Estimates, from a fitted model

Each compound, then its ML-estimated high-frequency dielectric constant
SeCl₂, 4.2
NaCeSe2, 4.8
Sc2CdO4, 3.9
Hf₀.₉₄Y₀.₀₆O₁.₉, 4.4
K₀.₄Rb₀.₆F, 1.9
Ga₂La₆Se₁₄Si, 7.0
NbNO0.97Te0.03, 9
Ba₀.₉₆Sr₀.₀₄O, 3.8